Compound, Symmetry, Method, Result
Be2AsP, P212121, ML-r2SCAN, average linear thermal expansion coefficient at 300 K 8 ppm/K
LiInSnO₄, P4₁22, "ML-r2SCAN, quasi-harmonic to first order", r2SCAN-calculated average linear thermal expansivity at T = 300 K 9 ppm/K
K₂YF₅ (dipotassium yttrium pentafluoride), Pnma, "ML-r2SCAN, quasi-harmonic to first order", r2SCAN-calculated average linear thermal expansivity at T = 300 K 24 ppm/K
ThNbO₄, P4/mmm, "ML-r2SCAN, quasi-harmonic to first order", r2SCAN-calculated average linear thermal expansivity at T = 300 K 6 ppm/K
Ba₂TaN₃, C2/c, ML-r2SCAN, average linear thermal expansion coefficient at 300 K 10 ppm/K
AuScTe₂, Amm2, ML-r2SCAN, average linear thermal expansion coefficient at 300 K 18 ppm/K
Ti₂AlC, P6₃/mmc, ML-r2SCAN, average linear thermal expansion coefficient at 300 K 7 ppm/K
RbDyCdTe₃, Cmcm, "ML-r2SCAN+rVV10, quasi-harmonic to first order", r2SCAN-calculated average linear thermal expansivity at T = 300 K 20 ppm/K
MoWSe₂S₂, Cmcm, ML-r2SCAN+rVV10, average linear thermal expansion coefficient at 300 K 7 ppm/K
Ce₂UN₄, P4̄3n, "ML-r2SCAN, quasi-harmonic to first order", r2SCAN-calculated average linear thermal expansivity at T = 300 K 8 ppm/K
FeCo₂P₂, P3̄m1, ML-r2SCAN+rVV10, average linear thermal expansion coefficient at 300 K 10 ppm/K
La₄Mg₃MnZn₃Ga, P6₃/mmc, ML-r2SCAN, average linear thermal expansion coefficient at 300 K 16 ppm/K
Be₂CdTe₃, Pnma, "ML-r2SCAN+rVV10, quasi-harmonic to first order", r2SCAN-calculated average linear thermal expansivity at T = 300 K 9 ppm/K
Mn₂CN, P6̄m2, "ML-r2SCAN, quasi-harmonic to first order", r2SCAN-calculated average linear thermal expansivity at T = 300 K 7 ppm/K
NaF (sodium fluoride), Fm3̄m, "ML-r2SCAN, quasi-harmonic to first order", r2SCAN-calculated average linear thermal expansivity at T = 300 K 30 ppm/K
SnSe₇, P1, "ML-r2SCAN, quasi-harmonic to first order", r2SCAN-calculated average linear thermal expansivity at T = 300 K 19 ppm/K
Ba2Ca4PdS6, I4/mmm, ML-r2SCAN, average linear thermal expansion coefficient at 300 K 15 ppm/K
YAl₃As₄, P4̄3m, ML-r2SCAN, average linear thermal expansion coefficient at 300 K 4 ppm/K
Hf₇Be₄Zn₃Ge₇O₃₅, P2/c, "ML-r2SCAN, quasi-harmonic to first order", r2SCAN-calculated average linear thermal expansivity at T = 300 K 4 ppm/K
Al₂Pd, Pmmn, ML-r2SCAN, average linear thermal expansion coefficient at 300 K 12 ppm/K
La₆Th₃BiC₄, Amm2, ML-r2SCAN, average linear thermal expansion coefficient at 300 K 9 ppm/K
MnPt₃, Pm3̄m, "ML-r2SCAN, quasi-harmonic to first order", r2SCAN-calculated average linear thermal expansivity at T = 300 K 10 ppm/K
TeGeAg, Cmcm, "ML-r2SCAN+rVV10, quasi-harmonic to first order", r2SCAN-calculated average linear thermal expansivity at T = 300 K 16 ppm/K
Ba₃LiVSn₂O₉, Fdd2, "ML-r2SCAN, quasi-harmonic to first order", r2SCAN-calculated average linear thermal expansivity at T = 300 K 12 ppm/K
Ir₂HfGa, P4/nmm, ML-r2SCAN, average linear thermal expansion coefficient at 300 K 8 ppm/K
Be₃In₆Au₄S₁₄, P1̄, "ML-r2SCAN, quasi-harmonic to first order", r2SCAN-calculated average linear thermal expansivity at T = 300 K 10 ppm/K
TiMn₂SbAs₂Se, C2/m, "ML-r2SCAN+rVV10, quasi-harmonic to first order", r2SCAN-calculated average linear thermal expansivity at T = 300 K 14 ppm/K
Be₄HfO₆, C222, "ML-r2SCAN, quasi-harmonic to first order", r2SCAN-calculated average linear thermal expansivity at T = 300 K 5 ppm/K
Ta5Si3B, P63/mcm, "ML-r2SCAN, quasi-harmonic to first order", r2SCAN-calculated average linear thermal expansivity at T = 300 K 6 ppm/K
Cu₃As (copper(I) arsenide), Pmmn, "ML-r2SCAN, quasi-harmonic to first order", r2SCAN-calculated average linear thermal expansivity at T = 300 K 23 ppm/K
Ho₃InSn₂Pd₃, I4̄, "ML-r2SCAN, quasi-harmonic to first order", r2SCAN-calculated average linear thermal expansivity at T = 300 K 11 ppm/K
Li3MnIn2SbSe7, P-1, ML-r2SCAN, average linear thermal expansion coefficient at 300 K 19 ppm/K